Rough figures, taken from calculations and perturbed at random.

In the case of the (V_{O} + Si_{Ge}) complex in hexagonal germanium(IV) oxide, the binding energy E_b (positive if bound) for (Si_{Ge}–V_{O})× formed from Si_{Ge}× + V_{O}× from approximate DFT (r2SCAN) is -1.1 eV.
Next is the interface of gallium arsenide with In₀.₅Al₀.₁₂₅Ga₀.₃₇₅P on a (001) GaAs substrate, where approximate HSE06 with spin–orbit coupling puts the valence band offset of GaAs with respect to In₀.₅Al₀.₁₂₅Ga₀.₃₇₅P at about 0.62 eV.
The valence band offset of BiBrTe with respect to PbI₂ obtained with approximate r2SCAN+rVV10 with HSE06 band edges for a lead iodide/BiBrTe van der Waals heterostructure (remark: this method failed a lab check: barrier for holes) is 0.8 eV.
Q: What is the approximate hybrid DFT (HSE06) binding energy E_b (positive if bound) for Fermi level in the middle of the gap for the (Ge_{Ga} + Ge_{Ga}) complex in monoclinic gallium sesquioxide? A: -0.52 eV.
